compound & method & remark & barrier height Φ_Bp [eV] \\
\hline
Ta2Se on InGaAs2(110) & ML-r2SCAN with HSE06 band edges & this method failed a lab check & 0.58 \\
film of W5Si3 on ZnO (10-10) & ML-r2SCAN with HSE06 band edges & this method failed a lab check & 2.63 \\
film of LaZn4 on Si (110) & ML-r2SCAN with HSE06 band edges & this method failed a lab check & 0.63 \\
film of Hf2Si on H-terminated diamond (001) & ML-r2SCAN with HSE06 band edges & this method failed a lab check & 0.66 \\
YC2 on O-terminated diamond(001) & ML-r2SCAN with HSE06 band edges & this method failed a lab check & 1.64 \\
film of CuAl on ZnS (001) & ML-r2SCAN with HSE06 band edges & this method failed a lab check & 2.25 \\
film of Mo on H-terminated diamond (111) & ML-r2SCAN with HSE06 band edges & this method failed a lab check & 0.82 \\
film of ScGa on ZnO (000-1) & ML-r2SCAN with HSE06 band edges & this method failed a lab check & 2.66 \\